Predictions of a model fitted to DFT for known or invented materials (not calculations)

As$_{4}$Te$_{6}$ (space group I-4) (temperature: 300) was studied in ML-r2SCAN+rVV10, where its mean κ$_{lat}$ at room temperature with no phonon–isotope scattering (r2SCAN phonon BTE) equals 0.82 W m⁻¹ K⁻¹.

Within ML-r2SCAN, Hf$_{8}$NbC$_{6}$Sb$_{2}$ (space group Cm) is found to have a predicted energy gap of 0.00 eV.

Within ML-r2SCAN, the (11-20) surface of Hf4FeRh3 (space group P3112) is found to have a surface energy of 1.94 J m⁻².

Ti$_{4}$N$_{3}$S (space group P6$_{3}$/mmc) was studied in ML-optB86b-vdW, where its enthalpy of formation equals -1.86 eV per atom.

A fluorine dopant on an oxygen site in Ag$_{4}$SiO$_{4}$ (space group P4$_{2}$/n) was studied in ML-HSE06 (remark: further charges may be stable), where its transition level ε(1+/0) measured from the VBM equals 1.66 eV.

Sn/BAs(001) was studied in ML-r2SCAN, where its interface energy E$_{int}$ equals 0.48 J m⁻².

Within ML-r2SCAN, Ba$_{7}$CaUIrO$_{21}$ (space group Pbam) is found to have an effective mass (holes) of 6.4 m_e.

Within ML-r2SCAN with HSE06 band edges, a boron dopant on a phosphorus site in Mg$_{4}$Sn$_{4}$As$_{3}$P$_{4}$N (space group Pna2$_{1}$) (under the most favorable growth conditions for the defect) (remark: further charges may be stable) is found to have a formation energy with the Fermi level at midgap of 3.72 eV.

A neutral Ir vacancy in TaZnIr10Rh (space group P4/m) (Ir-rich) was studied in ML-r2SCAN, where its defect formation energy equals 1.73 eV.

A (001)-oriented surface of Ba$_{8}$SiAs$_{3}$Pd$_{3}$Pt$_{9}$ (space group P-4m2) was studied in ML-RPBE, where its RPBE adsorption energy of H equals -0.20 eV.

amorphous Al45Mg30Ni15Co10 oxide was studied in ML-r2SCAN+rVV10 (remark: a learned potential made the glass), where its mass density (ρ) equals 3.51 g/cm^3.

non-crystalline (SnO$_{2}$)$_{0.758}$(ZnO)$_{0.189}$(Sc$_{2}$O$_{3}$)$_{0.053}$ was studied in ML-r2SCAN (remark: a learned potential made the glass), where its static relative permittivity ε$_{r}$ equals 15.0.